Output of a DFT surrogate for real and hypothetical materials (not first-principles results):

At the ML-r²SCAN+U and HSE06 level, CrGaMgO4 in P2/c, #13 shows a static permittivity of 9.6. According to ML-r²SCAN+rVV10, the (0001) surface of LaSeI in R-3m has a surface energy of 0.06 J/m2.